Machine-learning estimates, not calculations

crystal & symmetry & system & functional & association energy for $\mathrm{Mo_{Hf}}$[0] + $\mathrm{Mo_{Hf}}$[0] → ($\mathrm{Mo_{Hf}}$–$\mathrm{Mo_{Hf}}$)[0] (positive = bound) [eV] \\
\hline
o-hafnium dioxide & Pca2$_1$ & $\mathrm{Mo_{Hf}}$–$\mathrm{Mo_{Hf}}$ complex & ML-HSE06 & 0.16 \\